Within ML-r2SCAN+rVV10, CdZnS2 in Pmc21 is found to have a hole effective mass m_h* of 1.00 mₑ.
Within ML-r2SCAN, Ba3LaNb2SbO12 in P21/c is found to have a hole effective mass m_h* of 6.5 mₑ.
Within ML-r2SCAN+rVV10, Ba3Ga2As4 in C2/c is found to have a hole effective mass m_h* of 0.42 mₑ.
Ba3SrV2O9 in P63/mmc was studied in ML-r2SCAN, where its hole effective mass m_h* equals 3.12 mₑ.
ZrW2SeO10 in P4/mmm was studied in ML-r2SCAN, where its hole effective mass m_h* equals 2.62 mₑ.
Within ML-r2SCAN+rVV10, C7H6N2S2 in P21/c is found to have a hole effective mass m_h* of 5.5 mₑ.
MgTa2N4 in P4122 was studied in ML-r2SCAN, where its hole effective mass m_h* equals 1.01 mₑ.
Li2InAsO2N2 in Pmn21 was studied in an ML model of a calculation of effective masses (r2SCAN on HSE06's structure, without spin-orbit coupling), where its average effective mass of holes equals 1.93 mₑ.
Ca6C2Cl11 in I-4 was studied in ML-r2SCAN, where its hole effective mass m_h* equals 24.7 mₑ.
Within ML-r2SCAN+U, Lu3CuO6 in Ibca is found to have a hole effective mass m_h* of 2.58 mₑ.
Within ML-HSE06 with spin-orbit coupling where it matters, averaged at 300 K, over all directions, ZnP in Pbca is found to have a HSE06 mean hole effective mass m_h* of 0.37 mₑ.
Within ML-r2SCAN, Ba3WO6 in P21/c is found to have a hole effective mass m_h* of 5.1 mₑ.
Within ML-r2SCAN+rVV10, SrBi2S4 in R-3m is found to have a hole effective mass m_h* of 1.00 mₑ.
Al3Fe4Co5O21 in C2/m was studied in ML-r2SCAN+U, where its hole effective mass m_h* equals 4.0 mₑ.
Within ML-r2SCAN+U, AgCuF3 in P21/c is found to have a hole effective mass m_h* of 7.7 mₑ.
Ca3MgSnTe5 in C2/m (carriers: holes) was studied in ML-HSE06 with spin-orbit coupling where it matters, averaged at 300 K, over all directions, where its HSE06 mean hole effective mass m_h* equals 0.62 mₑ.